Machine-learning estimates, not calculations

ML-HSE06 predicts that S substituting for C beside substitutional As on the C sublattice in zinc-blende SiC (remark: shallow levels aren't counted) has a thermodynamic charge transition level (+3/+2) from the valence band of 1.95 eV.